Approximate values from a learned model for materials that may not exist:

1. CaNi4As3 (310) [Fd-3m, No. 227]: ML-r²SCAN workfunction 4.03 eV
2. Sc3NiSi3 (111) [Pnma, No. 62]: ML-r²SCAN workfunction 3.59 eV
3. Mg3Ir4Cu4 (110) [I-43m, No. 217]: ML-r²SCAN workfunction 4.20 eV
4. FeCoPd2P2 (100) [P-4m2, No. 115]: ML-r2SCAN+rVV10 workfunction 4.82 eV
5. La2RuSb (0001) [P31m, No. 157]: ML-r2SCAN+rVV10 workfunction 2.58 eV
6. Ag4In [Fdd2], (001) surface: ML-r²SCAN workfunction 4.31 eV
7. MnCo12 [Im-3], (211) surface: ML-r²SCAN workfunction 4.49 eV
8. Li3YNb4 (110) [Im-3m, No. 229]: ML-r²SCAN workfunction 3.43 eV
9. LuFe3CoB (21-31) [P6/mmm, No. 191]: ML-r²SCAN workfunction 3.95 eV
10. Rh2HfGe [I4/mmm], (111) surface: ML-r²SCAN workfunction 4.59 eV
11. Sc6AsTe5 [C2/m], (131) surface: ML-r²SCAN workfunction 3.28 eV
12. Li5Ga4 (0001) [P-3m1, No. 164]: ML-r²SCAN workfunction 2.79 eV
13. PtBi2 [I4/mmm], (112) surface: ML-r2SCAN+rVV10 workfunction 4.01 eV
14. Y3Pd4B4 (001) [I4/mmm, No. 139]: ML-r2SCAN+rVV10 workfunction 3.47 eV
15. Fe3Zn (111) [Pm-3m, No. 221]: ML-r²SCAN workfunction 4.80 eV
16. Mn5Sn2Bi5 (100) [C2/m, No. 12]: ML-r2SCAN+rVV10 workfunction 4.27 eV